Properties predicted by machine learning

Calculations on Pnma PtSi(100) on R-3m Sr2NBr(10-14) with ML-r2SCAN+rVV10 with HSE06 band edges (remark: this method failed a lab check) yield a φ_Bn of 1.3 eV.